Surrogate-model predictions

formula; functional; remark; work of separation W_sep [J m-2]
rhodium silicide (100) on a CdZnTe2(100) [zincblende (110)] substrate; surrogate r2SCAN+rVV10; this method failed a lab check: work of separation; 0.89